According to ML-r2SCAN+rVV10, Pm-3m YZn(100) on Fm-3m BaF2(110), fit 2 (remark: this method failed a lab check) has a W_sep of 0.8 J m-2.
According to ML-r2SCAN+U, Na3MnV(PO4)2F2 (space group P-1, no. 2) has a predicted band gap of 1.3 eV.
At the ML-HSEsol level, SrBa3Cd8Zn4Te16 (space group I-4, no. 82) shows an E_form of -0.9 eV/atom.
According to ML-r2SCAN+rVV10 with HSE06 band edges, monolayer WS2 on IrTe2 (remark: this method failed a lab check) has an electron barrier height of 1.1 eV.